ML-DFT (r2SCAN) gives La2CuSn6 (space group Amm2) an estimated bandgap of 0.0 eV.
ML-r2SCAN+rVV10 gives monolayer GeSe on Pt(111) a Wad (unrelaxed) of 2.2 J/m2.
ML-DFT (r2SCAN) predicts that the largely disordered HfY/Al₂O₃ interface (remark: a learned potential made the glass; this method failed a lab check) has a Φm,eff of 3.3 eV.
ML-r2SCAN+rVV10 gives triclinic BeSnSb₂ (space group P1) a hole mass of 0.25 m₀.